Surrogate-model predictions

We ran surrogate r²SCAN+rVV10 on an YGa2(10-11) [P6/mmm]/Zr5Al3C(10-10) [P6_3/mcm] stack and found that its interfacial work of separation is 2.42 J/m^2.
When a K(110) [Im-3m]/MnBi(10-10) [P6_3/mmc] stack is calculated with surrogate r²SCAN+rVV10, the interfacial work of separation is 0.94 J/m^2.
When Pbcn FeAl3Si2(110) on R-3m TlBiTe2(01-12) is calculated with surrogate r²SCAN+rVV10 (remark: this method failed a lab check: work of separation), the interfacial work of separation is 0.98 J/m^2.
We ran surrogate r²SCAN+rVV10 on a Co(0001) [P6_3/mmc]/TaIrTe4(001) [Pmn2_1] stack and found that its interfacial work of separation is 1.36 J/m^2.
When a V3Sb(110) [Pm-3n]/WC(11-20) [P-6m2] stack is calculated with surrogate r²SCAN+rVV10, the interfacial work of separation is 6.07 J/m^2.
When a TmIn3(100) [Pm-3m]/ZrB2(10-11) [P6/mmm] stack is calculated with surrogate r²SCAN+rVV10, the interfacial work of separation is 2.52 J/m^2.
When a MoO2(001) [P4_2/mnm]/Pt(100) [Fm-3m] stack is calculated with surrogate r²SCAN+rVV10, the interfacial work of separation is 2.17 J/m^2.
When a PdCoO2(01-12) [R-3m]/InGaO3(11-20) [P6_3/mmc] stack is calculated with surrogate r²SCAN+rVV10 (remark: this method failed a lab check: work of separation), the interfacial work of separation is 1.29 J/m^2.
When an YIr2(111) [Fd-3m]/Sc2O2S(0001) [P6_3/mmc] stack is calculated with surrogate r²SCAN+rVV10 (remark: this method failed a lab check: work of separation), the interfacial work of separation is 1.67 J/m^2.
When P-3m1 MgCl2(0001) on R-3c RhF3(0001) is calculated with surrogate r²SCAN+rVV10, the interfacial work of separation is 0.29 J/m^2.
When a Ti6O(0001) [P-31c]/TaC(100) [Fm-3m] stack is calculated with surrogate r²SCAN+rVV10, the interfacial work of separation is 3.87 J/m^2.
When a Rh(110) [Fm-3m]/Ag2GeS3(100) [Cmc2_1] stack is calculated with surrogate r²SCAN+rVV10 (remark: this method failed a lab check: work of separation), the interfacial work of separation is 2.04 J/m^2.
We ran surrogate r²SCAN+rVV10 on a Ti(0001) [P6_3/mmc]/Ba4Ta2O9(0001) [P6_3/m] stack (remark: this method failed a lab check: work of separation) and found that its interfacial work of separation is 0.51 J/m^2.
We ran surrogate r²SCAN+rVV10 on an YSe(100) [Fm-3m]/Cu2ZnGeSe4(001) [I-42m] stack (remark: this method failed a lab check: work of separation) and found that its interfacial work of separation is 1.02 J/m^2.
When a LuN(100) [Fm-3m]/Si3Ge(110) [P-4m2] [diamond structure (100)] stack is calculated with surrogate r²SCAN+rVV10, the interfacial work of separation is 1.57 J/m^2.
When a Co2MnGe(100) [Fm-3m]/Ir(111) [Fm-3m] stack is calculated with surrogate r²SCAN+rVV10, the interfacial work of separation is 5.21 J/m^2.
When a MnBi(10-10) [P6_3/mmc]/SnF3(100) [Fm-3m] stack is calculated with surrogate r²SCAN+rVV10 (remark: this method failed a lab check: work of separation), the interfacial work of separation is 0.74 J/m^2.
When a LaPb3(111) [Pm-3m]/Ca(111) [Fm-3m] stack is calculated with surrogate r²SCAN+rVV10, the interfacial work of separation is 1.42 J/m^2.
When an Ag4SiO4(101) [P4_2/n]/GeSe(100) [Pnma] stack is calculated with surrogate r²SCAN+rVV10, the interfacial work of separation is 0.97 J/m^2.
When W(110) on an α-MoB-structured WB(110) substrate is calculated with surrogate r²SCAN+rVV10 (remark: this method has passed no lab check, and failed one on pairs that react), the interfacial work of separation is 4.96 J/m^2.
When a Cs2PbCl6(110) [Fm-3m]/LiO(11-20) [P6_3/mmc] stack is calculated with surrogate r²SCAN+rVV10, the interfacial work of separation is 0.63 J/m^2.
When a CuS(0001) [P6_3/mmc]/SnTe(100) [Fm-3m] stack is calculated with surrogate r²SCAN+rVV10 (remark: this method failed a lab check: work of separation), the interfacial work of separation is 0.89 J/m^2.
When Fd-3m ZnGa2O4(111) on P63mc ZnO(0001)A is calculated with surrogate r²SCAN+rVV10, the interfacial work of separation is 3.1 J/m^2.
We ran surrogate r²SCAN+rVV10 on a GeSe(100) [Pnma]/Sb2S3(100) [Pnma] stack and found that its interfacial work of separation is 0.27 J/m^2.